formula; space group; method; shear modulus [GPa]
Cr2MoO4(TeO3); R3; ML-r²SCAN+U+rVV10; 39.8